Output of a DFT surrogate for materials that may not exist (not calculations)

ML-r²SCAN+rVV10 gives an I4/mmm TiAl$_{3}$(112)/Pnma Sr$_{3}$GeO(010) stack (remark: this method failed a lab check) a work of separation (WoS) of 1.24 J m⁻².
ML-r²SCAN+rVV10 predicts that a R-3m RbNdSe$_{2}$(0001)/C2/c LuNbO$_{4}$(110) stack (remark: this method failed a lab check) has a work of separation (WoS) of 0.61 J m⁻².
ML-r²SCAN+rVV10 predicts that a Cmcm ZrSi$_{2}$(010)/Pnnm CaBr$_{2}$(110) stack (remark: this method failed a lab check) has a work of separation (WoS) of 0.64 J m⁻².
ML-r²SCAN+rVV10 predicts that a C2/c Bi$_{2}$Se$_{3}$O$_{10}$(100)/P4/nmm NdOCl(001) stack (remark: this method failed a lab check) has a work of separation (WoS) of 0.31 J m⁻².
ML-r²SCAN+rVV10 predicts that a Pnma PtSi(100)/Fm-3m ZrC(100) stack (remark: this method failed a lab check) has a work of separation (WoS) of 2.85 J m⁻².
ML-r²SCAN+rVV10 gives a Fm-3m HfN(100)/Pm-3m BaNbO$_{3}$(111) stack (remark: this method failed a lab check) a work of separation (WoS) of 2.56 J m⁻².
ML-r²SCAN+rVV10 predicts that Cmcm FeAl6(001) on P63/mmc Zr(0001) (remark: this method failed a lab check) has a work of separation (WoS) of 3.50 J m⁻².
ML-r²SCAN+rVV10 predicts that a Fm-3m Cs$_{2}$TeBr$_{6}$(111)/Fm-3m Au(111) stack (remark: this method failed a lab check) has a work of separation (WoS) of 0.53 J m⁻².